Learned estimates of DFT results

ML-r2SCAN+rVV10 run on TiN(001)/Cu2O(111) (cuprite type) (remark: this method failed a lab check) finished: adhesion work (no more than twice the surface energy of the metal) = 1.8 J/m2
ML-r²SCAN run on YAu4Ga2 (Cmmm, No. 65) finished: width of the hyperbolic region = 0.00 eV